Q: What does ML-r2SCAN+rVV10 give for Pd(111) on a ZrC(001) substrate (remark: this method failed a lab check)?
A: The work of separation is 3.24 J m⁻².

Task: estimate the ML-r2SCAN+rVV10 result for CdWO₂(PO₄) (space group P2₁/c, #14).
Answer: estimated bandgap 1.53 eV

Q: What does ML-r2SCAN give for an amorphous SiO₂/HfO₂ stack with an oxide layer whose cations are 75% calcium and 25% boron (remark: a learned potential made the glass; this method failed a lab check; the HfO2 is largely crystalline)?
A: The threshold voltage shift ΔVth is -0.719 V.

Task: estimate the ML-r2SCAN result for Ba₂Zr₃O₈ (barium zirconium oxide) (space group C2/m, #12).
Answer: hole effective mass 3.15 m₀

Q: What does ML-r2SCAN+rVV10 with HSE06 band edges give for a vacancy on the selenium sublattice (V_Se) in Al₂Se₂S (space group C2/m, #12) (in the growth regime where the defect forms most readily) (remark: further charges may be stable)?
A: The midgap formation energy is 1.64 eV.

Task: estimate the ML-r2SCAN with HSE06 band edges result for Mo2C on In2AsP(001) (remark: this method failed a lab check).
Answer: Schottky barrier Φn -0.07 eV

Task: estimate the ML-HSE06 with spin–orbit coupling result for Hg0.5Cd0.5S/In0.625Al0.375As on InP(001) (remark: this method failed a lab check).
Answer: valence band offset of Hg₀.₅Cd₀.₅S with respect to In₀.₆₂₅Al₀.₃₇₅As -0.76 eV

Q: What does ML-r2SCAN give for Y₂HfTi₄In₃Au₂ (space group I2₁2₁2₁, #24)?
A: The shear modulus is 48.3 GPa.